Approximate values from a learned model (not simulated directly):

ML-GW (G0W0@HSE06) run on PtSeSn (space group No. 29) finished: estimated band gap = 0.68 eV
ML-DFT-HSE06 run on CsTbCdS3 (space group Cmcm) (remark: 4f levels left out) finished: estimated band gap = 3.64 eV